Estimates, from a fitted model

# ML-estimated heat of formation [eV atom⁻¹]
Cs2CuSnCl6 = -1.58
Ce2HgCl2O3 = -2.86
Li3InN2 = -0.49
Hf5Sb3 = -0.68
W6Br2O11 = -1.82
Ni2Rh = -0.01
RbGdP2O7 = -2.99
La2O2Ti2 = -2.11